Calculated results with some random noise added

baddeleyite (ZrO2), Ge substituting for Zr immediately neighbouring La occupying one Zr site
functional: approximate HSE06
remark: the host may rearrange around Ge_Zr–La_Zr(+1)
reaction energy gain for Ge_Zr(+1) + La_Zr(0) → Ge_Zr–La_Zr(+1): 0.37 eV

polar orthorhombic HfO2, Al_Hf-N_O pair
functional: approximate HSE06
association energy for Al_Hf(-1) + N_O(+2) → Al_Hf–N_O(+1): 1.12 eV

α-quartz SiO2, complex of S at an O site and the O vacancy
functional: approximate HSE06
remark: S_O–v_O(-2) has rearranged away from the named sites; the host may rearrange around S_O–v_O(-2)
reaction energy gain for S_O(0) + v_O(-1) + e⁻ → S_O–v_O(-2): 0.39 eV

germanium, Ga_Ge-Ga_Ge pair
functional: approximate HSE06
binding energy of the pair in charge state -2: -0.08 eV

HfZrO4 (space group Pc), F_O-V_O complex, an ordered alloy
functional: approximate HSE06
binding energy (attraction positive) for F_O(-1) + v_O(-2) → F_O–v_O(-3): 0.85 eV

wurtzite GaN, nearest-neighbor pair of a vacant nitrogen site and a vacancy on the gallium site
functional: approximate HSE06
remark: a lower state of v_Ga–v_N(+2) may be missing
binding energy (positive if they attract) (v_Ga(+1) + v_N(+1) → v_Ga–v_N(+2)): 2.47 eV